# Machine-learning estimates for possibly hypothetical materials (not simulated directly)

trigonal Ta2C(10-10)/trigonal AlPO4(0001) stack
functional: ML-r²SCAN+rVV10 with HSE06 band edges
remark: this method failed a lab check
n-type Schottky barrier: 2.5 eV